Estimates, from a fitted model

Does anyone have the ML-estimated mean atomic volume of Mn3H16C6S4N12 handy?
It's 12.3 Å³. Does anyone have the ML-estimated band gap of Cd0.74Mn0.26S handy?
It's 2.20 electronvolts. Does anyone have the ML-estimated band gap of ordered SnSe0.5S0.5 handy?
It's 0.88 electronvolts. Does anyone have the ML-estimated photoelectric work function of V3W handy?
It's 3.4 electron volts.